Machine-learning estimates, not calculations

* NbGa3 (112) deposited on Cu3VSe4 (110): ML-r2SCAN+rVV10 (remark: this method failed a lab check: work of separation) work of separation 1.18 J/m²
* Pnma TiB(001) on Pm-3n Nb3Sn(100): ML-r2SCAN+rVV10 work of separation 4.14 J/m²
* Ti3Al (0001) deposited on hexagonal Co (0001): ML-r2SCAN+rVV10 work of separation 4.78 J/m²
* Pm-3m LaSn3(111) on I4/mmm TaNi2(110): ML-r2SCAN+rVV10 work of separation 2.79 J/m²
* YB12 (111) deposited on ZrNi3 (0001): ML-r2SCAN+rVV10 work of separation 5.43 J/m²
* C2/m TaTe2(20-1) on R-3m BaGeF6(01-12): ML-r2SCAN+rVV10 (remark: this method failed a lab check: work of separation) work of separation 0.22 J/m²
* Fddd TiGe2(001) on Fm-3m Cu(100): ML-r2SCAN+rVV10 work of separation 2.86 J/m²
* Ia-3 Y2O3(110) on R32 Ga7Te10(01-12): ML-r2SCAN+rVV10 work of separation 0.83 J/m²
* NdAlO3 (10-14) deposited on BaBiO3 (111): ML-r2SCAN+rVV10 work of separation 2.04 J/m²
* Pm-3m AuZn(111) on Immm V3B4(110): ML-r2SCAN+rVV10 work of separation 2.87 J/m²
* ZrB12 (110) deposited on YB12 (110): ML-r2SCAN+rVV10 work of separation 6.28 J/m²
* ZrNi3 (10-11) deposited on Ho (0001): ML-r2SCAN+rVV10 work of separation 4.05 J/m²
* Pd7Se4 (010) deposited on YAg (100): ML-r2SCAN+rVV10 work of separation 3.81 J/m²
* ZrN (100) deposited on InSb (110): ML-r2SCAN+rVV10 (remark: this method failed a lab check: work of separation) work of separation 1.06 J/m²
* V3Ge (100) deposited on V3Sn (100): ML-r2SCAN+rVV10 work of separation 4.96 J/m²
* TaP (101) deposited on Rb2Se (110): ML-r2SCAN+rVV10 (remark: this method failed a lab check: work of separation) work of separation 0.74 J/m²
* Cmc21 MoP2(010) on Pm-3n V3Sb(100): ML-r2SCAN+rVV10 work of separation 3.14 J/m²
* Zn (0001) deposited on YZn (111): ML-r2SCAN+rVV10 work of separation 2.2 J/m²
* Re (10-10) deposited on Co2Si (101): ML-r2SCAN+rVV10 work of separation 5.53 J/m²
* VRh3 (100) deposited on TbHg (110): ML-r2SCAN+rVV10 work of separation 3.54 J/m²
* YSi (010) deposited on SrMg (110): ML-r2SCAN+rVV10 work of separation 1.12 J/m²
* TiS3 (001) deposited on Ge (110): ML-r2SCAN+rVV10 work of separation 0.58 J/m²
* A15 W (111) deposited on RbNdS2 (0001): ML-r2SCAN+rVV10 (remark: this method failed a lab check: work of separation) work of separation 0.47 J/m²
* GaAs (100) deposited on BaB2Se6 (001): ML-r2SCAN+rVV10 work of separation 0.32 J/m²